Surrogate-model predictions

## P6<sub>3</sub>/mmc chromium aluminum carbide (0001) on a Pnma TlAgTe(001) substrate
surrogate r2SCAN+rVV10 results
remark: this method failed a lab check: work of separation
work of separation: 2.2 J/m²

## Fe(110) on Si-ended W5Si3(110) (W5Si3 structure)
surrogate r2SCAN+rVV10 results
remark: this method has passed no lab check, and failed one on pairs that react
work of separation: 4.4 J/m²

## P2<sub>1</sub>/m PbTi<sub>3</sub>O<sub>7</sub>(001) on a F-43m gallium nitride (111)B substrate
surrogate r2SCAN+rVV10 results
work of separation: 1.7 J/m²

## I-4 trinickel phosphide (110) on an I-42d copper gallium telluride (110) substrate
surrogate r2SCAN+rVV10 results
remark: this method failed a lab check: work of separation
work of separation: 1.3 J/m²

## Fm-3m copper(100) on a P6/mmm magnesium diboride (10-11) substrate
surrogate r2SCAN+rVV10 results
work of separation: 2.7 J/m²

## P4/mmm TaRu(110) on an I4/mmm barium orthostannate (001) substrate
surrogate r2SCAN+rVV10 results
remark: this method failed a lab check: work of separation
work of separation: 2 J/m²

## Hf-ended hafnium diboride (0001) (aluminium diboride structure)/iridium(001) interface
surrogate r2SCAN+rVV10 results
remark: this method has passed no lab check, and failed one on pairs that react
work of separation: 7.1 J/m²

## K(110) on Li3PO4(010) (lithiophosphate structure)
surrogate r2SCAN+rVV10 results
remark: this method failed a lab check: a work of adhesion's change between two substrates
work of separation: 0.4 J/m²

## P4<sub>2</sub>/mnm ruthenium dioxide (101) on a R-3m RbTbS<sub>2</sub>(10-14) substrate
surrogate r2SCAN+rVV10 results
remark: this method failed a lab check: work of separation
work of separation: 0.9 J/m²

## P-3m1 Sb<sub>2</sub>Te(0001) on a R-3m KErTe<sub>2</sub>(0001) substrate
surrogate r2SCAN+rVV10 results
remark: this method failed a lab check: work of separation
work of separation: 0.3 J/m²

## Pm-3m TbHg(100) on a Fm-3m platinum(100) substrate
surrogate r2SCAN+rVV10 results
work of separation: 5 J/m²

## Fd-3m SrPd<sub>2</sub>(111) on a R-3m B<sub>13</sub>C<sub>2</sub>(0001) substrate
surrogate r2SCAN+rVV10 results
work of separation: 2.9 J/m²

## P6/mmm SrAg5(11-21) on Cmc21 Si2N2O(100)
surrogate r2SCAN+rVV10 results
remark: this method failed a lab check: work of separation
work of separation: 2.7 J/m²

## P6<sub>3</sub>/mcm pentatitanium trisilicide (10-10) on an I4/m Zr<sub>5</sub>Te<sub>4</sub>(110) substrate
surrogate r2SCAN+rVV10 results
work of separation: 2.3 J/m²

## Pnma gadolinium scandate (100) on a P2<sub>1</sub>/c neodymium disulfide (010) substrate
surrogate r2SCAN+rVV10 results
work of separation: 1.1 J/m²

## Im-3m tungsten(110) on a P4<sub>2</sub>/mnm CoGa<sub>3</sub>(001) substrate
surrogate r2SCAN+rVV10 results
work of separation: 3.9 J/m²

## Pm-3m FeNi<sub>3</sub>(111) on a R-3c calcium carbonate (0001) substrate
surrogate r2SCAN+rVV10 results
remark: this method failed a lab check: work of separation
work of separation: 0.9 J/m²

## P63/mmc Ru(0001) on Fm-3m Al(111)
surrogate r2SCAN+rVV10 results
work of separation: 4.4 J/m²

## hafnium disilicide (101) (C49 structure)/Cu<sub>3</sub>Au(111) interface
surrogate r2SCAN+rVV10 results
remark: this method has passed no lab check, and failed one on pairs that react
work of separation: 2.7 J/m²

## P4/mmm NbIr(101) on a R-3m KNdS<sub>2</sub>(10-14) substrate
surrogate r2SCAN+rVV10 results
remark: this method failed a lab check: work of separation
work of separation: 1.3 J/m²

## I4/mcm dihafnium silicide (001) on a P6<sub>3</sub>/mmc Nb<sub>4</sub>AlC<sub>3</sub>(0001) substrate
surrogate r2SCAN+rVV10 results
work of separation: 4.1 J/m²

## P6<sub>3</sub>/mmc vanadium aluminum carbide (0001) on an I-42d silver indium selenide (101) substrate
surrogate r2SCAN+rVV10 results
remark: this method failed a lab check: work of separation
work of separation: 3 J/m²

## P-31m InSiTe3(0001) on R-3m Ge4As2Te7(0001)
surrogate r2SCAN+rVV10 results
work of separation: 0.4 J/m²

## C2/m Hf2Te(001) on Fd-3m LuIr2(100)
surrogate r2SCAN+rVV10 results
work of separation: 2.4 J/m²